Approximate values from a learned model for possibly hypothetical materials.

Q: What does ML-r2SCAN+rVV10 give for glassy (ZrO2)0.74(SiO2)0.22(SrO)0.04 (remark: a learned potential made the glass)?
A: The energy of formation is -3.49 eV atom⁻¹.

Q: What does ML-r2SCAN+rVV10 give for glassy Ge30Si13Te57 (at.%) (remark: a learned potential made the glass)?
A: The energy of formation is 0.06 eV atom⁻¹.

Q: What does ML-r2SCAN+rVV10 give for glassy (Al2O3)0.341(TiO2)0.29(HfO2)0.261(Y2O3)0.109 (remark: a learned potential made the glass)?
A: The energy of formation is -3.46 eV atom⁻¹.

Q: What does ML-r2SCAN+rVV10 give for amorphous La36Ta33Hf31 oxide (remark: a learned potential made the glass)?
A: The energy of formation is -3.54 eV atom⁻¹.

Q: What does ML-r2SCAN+rVV10 give for glassy As24Sb20Se56 (at.%) (remark: a learned potential made the glass)?
A: The energy of formation is -0.09 eV atom⁻¹.

Q: What does ML-r2SCAN+rVV10 give for melt-quenched amorphous TeO$_2$–SrO–HfO$_2$ (66 mol% TeO$_2$, 18 mol% SrO, 16 mol% HfO$_2$) (remark: a learned potential made the glass)?
A: The energy of formation is -1.87 eV atom⁻¹.

Task: estimate the ML-r2SCAN+rVV10 result for glassy (Al2O3)0.481(Bi2O3)0.37(TeO2)0.148 (remark: a learned potential made the glass).
Answer: energy of formation -2.27 eV atom⁻¹

Q: What does ML-r2SCAN+rVV10 give for glassy Si0.9Mg0.1O1.453N0.298 (remark: a learned potential made the glass)?
A: The energy of formation is -2.58 eV atom⁻¹.

Task: estimate the ML-r2SCAN+rVV10 result for glassy In19As33Te48 (at.%) (remark: a learned potential made the glass).
Answer: energy of formation -0.08 eV atom⁻¹

Task: estimate the ML-r2SCAN+rVV10 result for glassy N20S65O7H8 (at.%, density 1.536 g/cm³) (remark: a learned potential made the glass).
Answer: energy of formation 0.01 eV atom⁻¹

Q: What does ML-r²SCAN give for melt-quenched amorphous Co68Ru22W10 (at.%) (remark: a learned potential made the glass)?
A: The energy of formation is 0.25 eV atom⁻¹.

Q: What does ML-r2SCAN+rVV10 give for glassy Si0.66Mg0.19Ca0.15O1.146N0.342 (remark: a learned potential made the glass)?
A: The energy of formation is -2.58 eV atom⁻¹.

Task: estimate the ML-r2SCAN+rVV10 result for glassy Ag6Te94 (at.%) (remark: a learned potential made the glass).
Answer: energy of formation 0.12 eV atom⁻¹

Q: What does ML-r2SCAN+rVV10 give for amorphous Sr69Zn14In9Se8 oxide (remark: a learned potential made the glass)?
A: The energy of formation is -2.62 eV atom⁻¹.

Task: estimate the ML-r2SCAN+rVV10 result for glassy Sc0.54Hf0.34In0.12O0.529N0.761 (remark: a learned potential made the glass).
Answer: energy of formation -2.42 eV atom⁻¹

Q: What does ML-r2SCAN+rVV10 give for glassy (SiO2)0.73(HfO2)0.27 (remark: a learned potential made the glass)?
A: The energy of formation is -3.13 eV atom⁻¹.

Q: What does ML-r2SCAN+rVV10 give for glassy (HfO2)0.74(MgO)0.26 (remark: a learned potential made the glass)?
A: The energy of formation is -3.59 eV atom⁻¹.

Task: estimate the ML-r2SCAN+rVV10 result for amorphous Ti51Si41Ir8 oxide (remark: a learned potential made the glass).
Answer: energy of formation -3.03 eV atom⁻¹

Task: estimate the ML-r2SCAN+rVV10 result for glassy (SiO2)0.57(GeO2)0.355(K2O)0.075 (remark: a learned potential made the glass).
Answer: energy of formation -2.49 eV atom⁻¹

Task: estimate the ML-r2SCAN+rVV10 result for glassy Si86N10H4 (density 2.501 g/cm³) (remark: a learned potential made the glass).
Answer: energy of formation 0.09 eV atom⁻¹

Q: What does ML-r2SCAN+rVV10 give for amorphous B61H29C10 at 1.583 g/cm³ (remark: a learned potential made the glass)?
A: The energy of formation is 0.12 eV atom⁻¹.

Q: What does ML-r²SCAN give for melt-quenched amorphous Fe71Si7B9P13 (at.%) (remark: a learned potential made the glass)?
A: The energy of formation is -0.10 eV atom⁻¹.

Task: estimate the ML-r2SCAN+rVV10 result for amorphous Zr64Mo33Ge3 oxide (remark: a learned potential made the glass).
Answer: energy of formation -3.08 eV atom⁻¹

Q: What does ML-r²SCAN give for amorphous Zr63P37 (remark: a learned potential made the glass)?
A: The energy of formation is -1.01 eV atom⁻¹.

Q: What does ML-r2SCAN+rVV10 give for glassy Al10Ge4Si12Se74 (at.%) (remark: a learned potential made the glass)?
A: The energy of formation is -0.32 eV atom⁻¹.

Task: estimate the ML-r2SCAN+rVV10 result for glassy Sc60Al12H28 (at.%, density 2.401 g/cm³) (remark: a learned potential made the glass).
Answer: energy of formation -0.25 eV atom⁻¹

Q: What does ML-r2SCAN+rVV10 give for glassy (Ga2O3)0.215(SiO2)0.403(La2O3)0.128(HfO2)0.255 (remark: a learned potential made the glass)?
A: The energy of formation is -3.02 eV atom⁻¹.

Task: estimate the ML-r2SCAN+rVV10 result for amorphous Al69Hf31 oxynitride with 50% N (remark: a learned potential made the glass).
Answer: energy of formation -2.37 eV atom⁻¹

Q: What does ML-r2SCAN+rVV10 give for amorphous Hf89Y11 oxide (remark: a learned potential made the glass)?
A: The energy of formation is -3.75 eV atom⁻¹.

Q: What does ML-r2SCAN+rVV10 give for glassy (Al2O3)0.61(WO3)0.305(B2O3)0.085 (remark: a learned potential made the glass)?
A: The energy of formation is -2.88 eV atom⁻¹.

Q: What does ML-r2SCAN+rVV10 give for amorphous Sb52Ga45S3 (remark: a learned potential made the glass)?
A: The energy of formation is 0.00 eV atom⁻¹.

Q: What does ML-r2SCAN+rVV10 give for glassy Mg47C42N11 (at.%, density 2.371 g/cm³) (remark: a learned potential made the glass)?
A: The energy of formation is -0.09 eV atom⁻¹.